Predictions of a model fitted to DFT for materials that may not exist (not first-principles results):

[ML-DFT-r2SCAN] tetragonal dihafnium silicide (Hf2Si) in I4/mcm: mean linear CTE at 300 K = 7 ×10⁻⁶ K⁻¹
[ML-HSE06 on a learned potential's paths] monoclinic indium tungstate (In2W3O12) in C2/c, vacancy-mediated In self-diffusion, ion charge: 3, path: the easiest: diffusion barrier = 2.0 eV